crystal & space group & functional & E_form [eV atom⁻¹] \\
\hline
monoclinic Pt14Sn3Fe17Sc21 & Cm & ML-DFT-r2SCAN & -0.70 \\
hexagonal CuNi4Ca & P-6m2 & ML-DFT-r2SCAN & -0.08 \\
U2Pd3Si5 & Ibam & ML-DFT-r2SCAN & -0.64 \\
triclinic C4H18Cl6Hg3N2O2S2 & P-1 & ML-r²SCAN+rVV10 & -0.50 \\
trigonal Ni6Zn3Mg2Y10As4 & P3m1 & ML-DFT-r2SCAN & -0.76 \\
monoclinic Zr5PaS6 & C2/m & ML-DFT-r2SCAN & -1.71 \\
orthorhombic GaTl6MnTiO10 & Fdd2 & ML-r²SCANh & -1.55 \\
trigonal CrGeIrO6 & P-31c & ML-r²SCAN+U & -1.58 \\
tetragonal PtZrSr & P4/nmm & ML-DFT-r2SCAN & -0.79 \\
tetragonal Au2ZnSiS4 & P-42c & ML-r²SCAN+rVV10 & -0.43 \\
orthorhombic ThTb6Se8 & Cmmm & ML-DFT-r2SCAN & -2.08 \\
tetragonal PmBr3O9 & P4_1 & ML-r²SCAN+rVV10 & -0.71 \\
Y8RhC7Cl5 & C2/c & ML-r²SCAN+rVV10 & -1.30 \\
triclinic C10H18CuN6Al2 & P1 & ML-r²SCAN+rVV10 & -0.15 \\
rhombohedral lithium hexafluoroantimonate (LiSbF6) & R-3 & ML-DFT-r2SCAN & -2.74 \\
orthorhombic AuRhBa2 & Amm2 & ML-DFT-r2SCAN & -0.46 \\
MgBa2O3 & R3m & ML-r²SCAN+U & -2.78 \\
monoclinic Li2KRb3Cl6 & C2/m & ML-r²SCAN+rVV10 & -2.19 \\
HfZr2Mn9 & P3m1 & ML-DFT-r2SCAN & -0.10 \\
triclinic thulium oxyorthosilicate (Tm2SiO5) & P-1 & ML-DFT-r2SCAN & -3.69 \\
La7Rh2Zn & P4/mbm & ML-DFT-r2SCAN & -0.41 \\
cubic Hf2AgSe4 & Fd-3m & ML-r²SCAN+rVV10 & -1.21 \\
Li2YS3 & P-1 & ML-DFT-r2SCAN & -1.72 \\
orthorhombic ZrBa2S4 & Pbca & ML-DFT-r2SCAN & -2.21 \\